GaAs/In0.4375Al0.125Ga0.4375As0.5P0.5 heterojunction grown on GaAs(001)
functional: ML-HSE06 + spin-orbit coupling
remark: this method failed a lab check
valence band offset (first layer relative to the second layer): 0.20 eV

GaSb0.625P0.375/Ga0.8125In0.1875As heterojunction grown on GaAs(110)
functional: ML-HSE06 + spin-orbit coupling
remark: this method failed a lab check
valence band offset (first layer relative to the second layer): 0.55 eV

Si/Mg0.5625Hg0.4375Se heterojunction grown on InAs(110)
functional: ML-HSE06 + spin-orbit coupling
remark: this method failed a lab check
valence band offset (first layer relative to the second layer): 1.03 eV

Ge/GaP0.875As0.125 heterojunction grown on GaAs(110)
functional: ML-HSE06 + spin-orbit coupling
remark: this method failed a lab check
valence band offset (first layer relative to the second layer): 0.85 eV

Ga0.1875In0.8125As/AlSb heterojunction grown on InAs0.5P0.5(001)
functional: ML-HSE06 + spin-orbit coupling
remark: this method failed a lab check
valence band offset (first layer relative to the second layer): -0.33 eV

Cd0.9375Zn0.0625Te/Mg0.875Hg0.125Te heterojunction grown on CdTe(001)
functional: ML-HSE06 + spin-orbit coupling
remark: this method failed a lab check
valence band offset (first layer relative to the second layer): 0.49 eV

ZnSe0.8125Te0.1875/Al0.75Ga0.25As on GaP(001)
functional: ML-HSE06 + spin-orbit coupling
remark: this method failed a lab check
valence band offset (first layer relative to the second layer): -0.19 eV

CdSe/AlSb0.6875As0.3125 heterojunction grown on GaSb(110)
functional: ML-HSE06 + spin-orbit coupling
remark: this method failed a lab check
valence band offset (first layer relative to the second layer): -1.12 eV

Ga0.5625Al0.4375Sb/In0.1875Al0.375Ga0.4375Sb heterojunction grown on InP0.625Sb0.375(001)
functional: ML-HSE06 + spin-orbit coupling
remark: this method failed a lab check
valence band offset (first layer relative to the second layer): -0.09 eV

Ge0.5625Si0.4375/Ge0.5Si0.5 heterojunction grown on Si0.6875Ge0.3125(001)
functional: ML-HSE06 + spin-orbit coupling
remark: this method failed a lab check
valence band offset (first layer relative to the second layer): 0.08 eV

In0.9375Ga0.0625As0.9375Sb0.0625/In0.625Al0.25Ga0.125As0.75Sb0.25 heterojunction grown on In0.5Al0.5As(001)
functional: ML-HSE06 + spin-orbit coupling
remark: this method failed a lab check
valence band offset (first layer relative to the second layer): -0.03 eV

Al0.75In0.25As/In0.4375Al0.5Ga0.0625As heterojunction grown on GaSb(001)
functional: ML-HSE06 + spin-orbit coupling
remark: this method failed a lab check
valence band offset (first layer relative to the second layer): -0.05 eV

Cd0.625Zn0.375Se/In0.0625Al0.5625Ga0.375As0.4375Sb0.5625 heterojunction grown on InP(001)
functional: ML-HSE06 + spin-orbit coupling
remark: this method failed a lab check
valence band offset (first layer relative to the second layer): -1.12 eV

CdTe/Hg0.6875Cd0.3125S0.125Se0.0625Te0.8125 heterojunction grown on CdTe(001)
functional: ML-HSE06 + spin-orbit coupling
remark: this method failed a lab check
valence band offset (first layer relative to the second layer): -0.29 eV

Ga0.3125Al0.6875As/Ga0.875Al0.125As heterojunction grown on InP(110)
functional: ML-HSE06 + spin-orbit coupling
remark: this method failed a lab check
valence band offset (first layer relative to the second layer): -0.30 eV

Cd0.6875Zn0.3125Se/GaSb0.3125P0.6875 heterojunction grown on InP(001)
functional: ML-HSE06 + spin-orbit coupling
remark: this method failed a lab check
valence band offset (first layer relative to the second layer): -1.04 eV

AlSb0.875As0.125/GaSb0.4375P0.5625 heterojunction grown on In0.3125Ga0.6875Sb(001)
functional: ML-HSE06 + spin-orbit coupling
remark: this method failed a lab check
valence band offset (first layer relative to the second layer): -0.38 eV

AlAs0.4375Sb0.5625/In0.25Al0.75As0.8125Sb0.1875 on GaSb(001)
functional: ML-HSE06 + spin-orbit coupling
remark: this method failed a lab check
valence band offset (first layer relative to the second layer): 0.05 eV

Mg0.875Cd0.125S/Sn0.0625Ge0.9375 heterojunction grown on Si0.25Ge0.75(001)
functional: ML-HSE06 + spin-orbit coupling
remark: this method failed a lab check
valence band offset (first layer relative to the second layer): -2.49 eV

Al0.3125In0.6875As/In0.1875Al0.0625Ga0.75Sb heterojunction grown on AlAs0.25Sb0.75(110)
functional: ML-HSE06 + spin-orbit coupling
remark: this method failed a lab check
valence band offset (first layer relative to the second layer): -0.88 eV

Mg0.5Zn0.5Se/Sn0.0625Si0.9375 heterojunction grown on Hg0.3125Mg0.6875S(001)
functional: ML-HSE06 + spin-orbit coupling
remark: this method failed a lab check
valence band offset (first layer relative to the second layer): -1.38 eV

GaN/Mg0.125Cd0.125Zn0.75O heterojunction grown on GaN(10−10)
functional: ML-HSE06 + spin-orbit coupling
remark: this method failed a lab check
valence band offset (first layer relative to the second layer): -0.01 eV

Al0.9375In0.0625As/GaP0.4375As0.5625 heterojunction grown on GaAs(110)
functional: ML-HSE06 + spin-orbit coupling
remark: this method failed a lab check
valence band offset (first layer relative to the second layer): -0.35 eV

In0.125Ga0.875As0.6875Sb0.3125/In0.125Al0.125Ga0.75As0.8125P0.1875 heterojunction grown on Ge(110)
functional: ML-HSE06 + spin-orbit coupling
remark: this method failed a lab check
valence band offset (first layer relative to the second layer): 0.67 eV